Surrogate-model predictions

surrogate HSE predicts that Zn_Mg–F_O in rock-salt MgO (remark: shallow levels aren't counted) has a (0/-) level's depth below the conduction band minimum of 0.12 eV.
surrogate HSE predicts that Y_Hf–Fe_Hf in baddeleyite-type HfO₂ (remark: shallow levels aren't counted) has a (2-/3-) level's depth below the conduction band minimum of 2.02 eV.
ML-predicted HSE gives Nᵢ–V_Ga in zinc-blende GaSb (remark: shallow levels aren't counted) a (-/2-) level's depth below the conduction band minimum of 0.41 eV.
ML-predicted HSE gives Zr_O–Mg_Zr in monoclinic ZrO₂ (remark: shallow levels aren't counted) a (-/2-) level's depth below the conduction band minimum of 0.85 eV.
estimated HSE gives Ti_W–Ba_W in 2H-WSe₂ (P6₃/mmc, #194) (remark: shallow levels aren't counted) a (2-/3-) level's depth below the conduction band minimum of 0.07 eV.
ML-estimated HSE predicts that Liᵢ–N_O in ordered Hf₀.₅Zr₀.₅O₂ (Pc, #7) (an ordered alloy) (remark: shallow levels aren't counted) has a (4+/2+) level's depth below the conduction band minimum of 4.03 eV.
ML-estimated HSE predicts that As on N's site next to Sn on Al's site in wurtzite AlN (P63mc) (remark: shallow levels aren't counted) has a (4+/3+) level's depth below the conduction band minimum of 5.56 eV.
ML-estimated HSE predicts that Te_O–Lu_In in c-In₂O₃ (remark: shallow levels aren't counted) has a (6+/4+) level's depth below the conduction band minimum of 2.01 eV.
estimated HSE predicts that Oᵢ–C_Zn in ZnTe (F-43m, #216) (remark: shallow levels aren't counted) has a (0/2-) level's depth below the conduction band minimum of 0.35 eV.
ML-predicted HSE predicts that Cuᵢ–Mn_Mo in 2H-MoS₂ (P6₃/mmc, #194) (remark: shallow levels aren't counted) has a (+/0) level's depth below the conduction band minimum of 1.13 eV.
ML-predicted HSE gives O_F–Mg_Ca in fluorite CaF₂ (remark: shallow levels aren't counted) a (2+/+) level's depth below the conduction band minimum of 8.47 eV.
ML-HSE predicts that B on Al's site next to La on Al's site in θ-Al2O3 (C2/m) (remark: shallow levels aren't counted) has a (2+/+) level's depth below the conduction band minimum of 6.37 eV.
estimated HSE gives Cu on Ga's site next to F on N's site in wurtzite GaN (P63mc) (remark: shallow levels aren't counted) a (+/0) level's depth below the conduction band minimum of 2.48 eV.
ML-HSE gives P_O–Mg_Be in wurtzite BeO (remark: shallow levels aren't counted) a (0/-) level's depth below the conduction band minimum of 5.92 eV.
ML-predicted HSE predicts that Y_Si–B_C in 3C-SiC (remark: shallow levels aren't counted) has a (2+/+) level's depth below the conduction band minimum of 2.17 eV.
ML-HSE gives V_Si–Sn_Si in zinc-blende Si₀.₅Ge₀.₅ (an ordered alloy) (remark: shallow levels aren't counted) a (-/2-) level's depth below the conduction band minimum of 0.32 eV.